According to ML-HSE06, tetragonal Sn2YSb3Te8 (#120) has a bandgap calculated with spin–orbit coupling (SOC) of 0.40 eV.